ML estimates for real and hypothetical materials

We ran ML-r2SCAN+rVV10 on amorphous Co89Al4B7 (mass density 2.367 g cm⁻³) (remark: a learned potential made the glass) and found that its Young's modulus (Y) is 188 GPa.
We ran ML-r2SCAN+rVV10 on amorphous As45Te31Se24 (remark: a learned potential made the glass) and found that its Young's modulus (Y) is 17.9 GPa.
When amorphous Ta24B40N20H16 (mass density 2.500 g cm⁻³) is calculated with ML-r2SCAN+rVV10 (remark: a learned potential made the glass), the Young's modulus (Y) is 285 GPa.
When amorphous P0.51Si0.49O2.058N0.131 is calculated with ML-r2SCAN+rVV10 (remark: a learned potential made the glass), the Young's modulus (Y) is 63 GPa.
When amorphous Ni54La20Zr19Hf7 oxide is calculated with ML-r2SCAN+rVV10 (remark: a learned potential made the glass), the Young's modulus (Y) is 105 GPa.
When amorphous W54Nb22Au20Ni4 is calculated with ML-r²SCAN (remark: a learned potential made the glass; the modulus is about 15% above a fully relaxed glass's), the Young's modulus (Y) is 157 GPa.
We ran ML-r2SCAN+rVV10 on amorphous C40H40Si20 (mass density 2.321 g cm⁻³) (remark: a learned potential made the glass) and found that its Young's modulus (Y) is 177 GPa.
We ran ML-r2SCAN+rVV10 on amorphous Y0.49Zr0.36Si0.15O1.434N0.214 (remark: a learned potential made the glass) and found that its Young's modulus (Y) is 118 GPa.
When amorphous C69H31 at 1.901 g/cm³ is calculated with ML-r2SCAN+rVV10 (remark: a learned potential made the glass), the Young's modulus (Y) is 148 GPa.
We ran ML-r2SCAN+rVV10 on amorphous (ZnO)0.675(In2O3)0.144(Ga2O3)0.106(SnO2)0.075 (remark: a learned potential made the glass) and found that its Young's modulus (Y) is 102 GPa.
We ran ML-r2SCAN+rVV10 on amorphous Si37Te52S11 (remark: a learned potential made the glass) and found that its Young's modulus (Y) is 17.9 GPa.
We ran ML-r2SCAN+rVV10 on amorphous Sb13Te50S37 (remark: a learned potential made the glass) and found that its Young's modulus (Y) is 18.5 GPa.